Estimates for ideal, clean interfaces

| Crystal | Theory | Remark | Ideal work of separation [J/m^2] |
|---|---|---|---|
| PdCu3(110)/V2GaC(0001) | ML-estimated r2SCAN+rVV10 | - | 4.33 |
| ZrPtGe(001)/In(110) | ML-estimated r2SCAN+rVV10 | - | 2.23 |
| Cd(0001) on BeO(10−10) (wurtzite structure) | ML-estimated r2SCAN+rVV10 | this method failed a lab check: a work of adhesion's change between two substrates | 0.39 |
| Ni(001)/WSi2(101) (molybdenum disilicide type) | ML-estimated r2SCAN+rVV10 | this method has passed no lab check, and failed one on pairs that react | 4.45 |
| Cmcm NbB(001) on Pm-3m NdHg(100) | ML-estimated r2SCAN+rVV10 | - | 3.09 |
| Mo(100)/DyH2(111) | ML-estimated r2SCAN+rVV10 | - | 2.79 |
| Be(0001)/Ti-terminated Ti2SC(0001) (211 MAX type) | ML-estimated r2SCAN+rVV10 | this method has passed no lab check, and failed one on pairs that react | 4.11 |
| ThNi2(10-10)/Pd3B(001) | ML-estimated r2SCAN+rVV10 | - | 3.38 |
| P4/mmm TiAl(001) on Cmmm BiTi8O7(010) | ML-estimated r2SCAN+rVV10 | - | 3.29 |
| P-6m2 NbN(10-12) on Pnma Ni2Ge(101) | ML-estimated r2SCAN+rVV10 | - | 3.89 |
| NdTe(100)/AuSn(10-10) | ML-estimated r2SCAN+rVV10 | - | 1.14 |
| P63/mmc Pt2Si3(0001) on Fm-3m Ca(111) | ML-estimated r2SCAN+rVV10 | - | 2.77 |
| TbZn(110)/InGaAs2(100) [zincblende (110)] | ML-estimated r2SCAN+rVV10 | this method failed a lab check: work of separation | 1.81 |
| CoSi2(111)/BeSe(110) | ML-estimated r2SCAN+rVV10 | this method failed a lab check: work of separation | 0.34 |
| Pm-3m KZnF3(100) on P-4m2 Ga2AsP(100) [zincblende (110)] | ML-estimated r2SCAN+rVV10 | - | 0.82 |
| CoO(100)/LaSF(001) | ML-estimated r2SCAN+rVV10 | - | 0.69 |
| Pnma BaCl2(001) on F-43m BN(110) | ML-estimated r2SCAN+rVV10 | - | 0.33 |
| P-6m2 MoP(10-11) on Pm-3m Sc3InN(111) | ML-estimated r2SCAN+rVV10 | - | 3.47 |
| Fm-3m ThN(100) on P63/mmc Re(10-11) | ML-estimated r2SCAN+rVV10 | - | 2.98 |
| Cmcm Fe3Al2Si4(010) on Fm-3m Cs2PtCl6(110) | ML-estimated r2SCAN+rVV10 | this method failed a lab check: work of separation | 1.54 |
| SrRuO3(010)/HfTe3(001) | ML-estimated r2SCAN+rVV10 | - | 0.91 |
| Fm-3m HfB12(110) on I4/mcm Nb5Si3(110) | ML-estimated r2SCAN+rVV10 | - | 4.62 |
| CaSe(100)/Ag2SiS3(001) | ML-estimated r2SCAN+rVV10 | - | 0.47 |
| LiGa(111)/ThN(111) | ML-estimated r2SCAN+rVV10 | - | 1.57 |
| SiC2N4(100)/SrZnO2(101) | ML-estimated r2SCAN+rVV10 | - | 0.8 |
| Ba2ZnAs2(110)/AgScSe2(10-10) | ML-estimated r2SCAN+rVV10 | - | 0.75 |
| PrB6(111)/Ba5Ta4O15(0001) | ML-estimated r2SCAN+rVV10 | this method failed a lab check: work of separation | 0.83 |
| PdCoO2(01-12)/Ga2Se3(010) | ML-estimated r2SCAN+rVV10 | this method failed a lab check: work of separation | 0.85 |
| Ni2Si(001)/TiAl3(101) | ML-estimated r2SCAN+rVV10 | - | 4.59 |
| MgF2(100)/SrHBr(001) | ML-estimated r2SCAN+rVV10 | - | 0.21 |
| W2B(211)/WC(10-10) | ML-estimated r2SCAN+rVV10 | - | 5.38 |
| Imm2 Cu2SnTe3(121) on P21/c MoO2(010) | ML-estimated r2SCAN+rVV10 | - | 0.6 |